Machine-learning estimates, not calculations

Crystal & Method & Remark & Interface separation energy [J m⁻²] \\
\hline
YbHg(110) (Pm$\bar{3}$m)/scandium monosulfide (100) (Fm$\bar{3}$m) junction & ML-estimated r²SCAN+rVV10 & - & 1.18 \\
ScPt(111) (Pm$\bar{3}$m)/Sc$_{5}$Si$_{3}$(0001) (P6$_{3}$/mcm) junction & ML-estimated r²SCAN+rVV10 & - & 3.57 \\
I4/mcm W5Si3(100) on P21/m MoTe2(001) & ML-estimated r²SCAN+rVV10 & - & 1.22 \\
copper monotelluride (001) (Pmmn)/barium iodide (001) (Pnma) junction & ML-estimated r²SCAN+rVV10 & this method failed a lab check: work of separation & 0.21 \\
Ti$_{2}$AlC(0001) (P6$_{3}$/mmc)/boron phosphide (111)A (F$\bar{4}$3m) junction & ML-estimated r²SCAN+rVV10 & this method failed a lab check: work of separation & 5.04 \\
Pm-3m LaCd(100) on Cmcm BaCu4S3(010) & ML-estimated r²SCAN+rVV10 & this method failed a lab check: work of separation & 1.5 \\
dititanium oxide (01$\bar{1}$1) (P$\bar{3}$m1)/SRO(010) (Pnma) junction & ML-estimated r²SCAN+rVV10 & - & 4.87 \\
Ti$_{5}$Si$_{4}$(100) (P4$_{1}$2$_{1}$2)/V$_{3}$B$_{4}$(112) (Immm) junction & ML-estimated r²SCAN+rVV10 & - & 4.09 \\
ZnPdF$_{6}$(0001) (R$\bar{3}$)/thulium oxysulfide (0001) (P$\bar{3}$m1) junction & ML-estimated r²SCAN+rVV10 & - & 1.22 \\
niobium gallium carbide (0001) (P6$_{3}$/mmc)/Ir$_{4}$Si$_{5}$(100) (P2$_{1}$/m) junction & ML-estimated r²SCAN+rVV10 & - & 4.06 \\
Ba$_{2}$ZrS$_{4}$(001) (I4/mmm)/silver zinc tin sulfide (001) (I$\bar{4}$2m) junction & ML-estimated r²SCAN+rVV10 & - & 0.61 \\
Y$_{2}$BiO$_{2}$(101) (I4/mmm)/barium titanate (210) (P4mm) junction & ML-estimated r²SCAN+rVV10 & this method failed a lab check: work of separation & 1.7 \\
platinum(111) (Fm$\bar{3}$m)/sodium azide (11$\bar{2}$0) (R$\bar{3}$m) junction & ML-estimated r²SCAN+rVV10 & this method failed a lab check: work of separation & 0.76 \\
zirconia(001) (P4$_{2}$/nmc)/magnesium pyrovanadate (010) (P$\bar{1}$) junction & ML-estimated r²SCAN+rVV10 & - & 1.59 \\
silver subfluoride (10$\bar{1}$0) (P$\bar{3}$m1)/zirconium silicate (110) (I4$_{1}$/amd) junction & ML-estimated r²SCAN+rVV10 & this method failed a lab check: work of separation & 1.23 \\
P-3m1 HfTe2(0001) on Im-3m Na(110) & ML-estimated r²SCAN+rVV10 & - & 0.86 \\